Machine-learning estimates, not calculations

Formula, Method, Remark, W_sep [J/m2]
FePt (101)/MgB4 (001) stack, ML-predicted r2SCAN+rVV10, this method failed a lab check: work of separation, 2.86
Pnnm FeSe2(001) on P63/mmc MoS2(0001), ML-predicted r2SCAN+rVV10, -, 0.38
Pm-3n V3Sb(110) on F-43m BAs(110), ML-predicted r2SCAN+rVV10, this method failed a lab check: work of separation, 4.47
Mo3Te4 (10-11)/Os (10-11) stack, ML-predicted r2SCAN+rVV10, -, 2.23
HfH2 (101)/LaSn3 (110) stack, ML-predicted r2SCAN+rVV10, -, 1.58
Cu (100)/LaOF (001) stack, ML-predicted r2SCAN+rVV10, this method failed a lab check: work of separation, 0.76
Ru2Si (001)/LuRh2 (100) stack, ML-predicted r2SCAN+rVV10, -, 3.85
Sc3InN (110)/BaBiO3 (111) stack, ML-predicted r2SCAN+rVV10, this method failed a lab check: work of separation, 4.31
MnGa (001)/Ge2ON2 (100) stack, ML-predicted r2SCAN+rVV10, this method failed a lab check: work of separation, 2.89
I4/mmm MoSi2(101) on I4/mmm NbPd3(101), ML-predicted r2SCAN+rVV10, -, 4.36
Fm-3m Al(111) on Pm-3m BaNbO3(100), ML-predicted r2SCAN+rVV10, -, 1.45
Pm-3m NiAl(111) on Fddd RuAl2(001), ML-predicted r2SCAN+rVV10, this method failed a lab check: work of separation, 3.4
Pm-3m FeNi3(100) on P-3m1 SnS2(0001), ML-predicted r2SCAN+rVV10, this method failed a lab check: work of separation, 2.78
NbSi2 (10-10)/PtP2 (110) stack, ML-predicted r2SCAN+rVV10, this method failed a lab check: work of separation, 2.8
Nb4N5 (100)/CaAgP (10-10) stack, ML-predicted r2SCAN+rVV10, this method failed a lab check: work of separation, 2.27
Pm-3m NiAl(110) on Pm-3m LaPd3(100), ML-predicted r2SCAN+rVV10, -, 3.44
Im-3m W(100) on C2/m BiSe2(100), ML-predicted r2SCAN+rVV10, this method failed a lab check: work of separation, 3.39
MgB2 (10−11)–CoAl (110) interface, ML-predicted r2SCAN+rVV10, "this method has passed no lab check, and failed one on pairs that react", 3.32
HfGeTe4 (010)/CuGaSe2 (110) stack, ML-predicted r2SCAN+rVV10, -, 0.29
P-3m1 Ge2Sb2Te5(0001) on P63/mmc Na3P(0001), ML-predicted r2SCAN+rVV10, -, 0.48
Pm-3m YZn(100) on C2/c LuNbO4(110), ML-predicted r2SCAN+rVV10, this method failed a lab check: work of separation, 1.59
YbSi2 (10-11)/Au (111) stack, ML-predicted r2SCAN+rVV10, -, 2.11
Cs2O (10-14)/K2Se (110) stack, ML-predicted r2SCAN+rVV10, -, 0.41
Pa-3 PdAs2(110) on Fm-3m Ag(110), ML-predicted r2SCAN+rVV10, -, 1.74
Ag (111)/Gd2BiO2 (103) stack, ML-predicted r2SCAN+rVV10, -, 1.14
TiAl3 (001)/ZrOS (100) stack, ML-predicted r2SCAN+rVV10, this method failed a lab check: work of separation, 2.04
SrZnF4 (001)/AlInP2 (100) [zincblende (110)] stack, ML-predicted r2SCAN+rVV10, -, 1.22
Ti2O (0001)/orthorhombic CaSnO3 (001) stack, ML-predicted r2SCAN+rVV10, this method failed a lab check: work of separation, 5.53
TiSi2 (021) [Cmcm]/ZrS3 (001) stack, ML-predicted r2SCAN+rVV10, this method failed a lab check: work of separation, 0.84
Pnma Ru2Si(010) on Fd-3m YIr2(100), ML-predicted r2SCAN+rVV10, -, 3.88
Ti2AlC (0001)/K3Bi (0001) stack, ML-predicted r2SCAN+rVV10, this method failed a lab check: work of separation, 0.74
Fm-3m Ir(100) on Fm-3m HfN(100), ML-predicted r2SCAN+rVV10, -, 4.36